* Ir2CaSi2 (#129): ML-DFT-r2SCAN estimated energy gap 0.00 eV